Formula, Space group, System, Functional, Surface energy [J/m2]
La₃Al, "Pm3̄n, #223", (110) surface plane, ML-r2SCAN meta-GGA, 0.90